Surrogate-model predictions

According to ML-HSE06, Be occupying one Al site and substitutional Cd on the Al site on neighbouring sites in wurtzite AlN has a charge-neutral pair binding energy of 0.31 eV. At the ML-estimated HSE06 level, the nearest-neighbour configuration of the C-on-In substitution and the N interstitial in bixbyite In2O3 (Ia-3) shows a binding energy evaluated at the conduction band's bottom of 2.52 eV.